Estimated by a model fitted to DFT

{"formula": "anatase TiO2", "sg": "I41/amd", "case": "vacancy of Ti next to a vacancy of Ti", "xc": "surrogate HSE06", "remark": "shallow levels aren't counted", "charge-state transition level (0/4-) referenced to the VBM [eV]": 1.92}
{"formula": "diamond cubic Si", "case": "pair made of K on a lattice site and Au on a lattice site (K_Si–Au_Si)", "xc": "ML-HSE06", "remark": "shallow levels aren't counted", "charge-state transition level (0/1-) referenced to the VBM [eV]": 0.73}